| Formula | Functional | Remark | Young's modulus [GPa] |
|---|---|---|---|
| (SnO2)0.66(BaO)0.34 glass | ML-r2SCAN+rVV10 | a learned potential made the glass | 74 |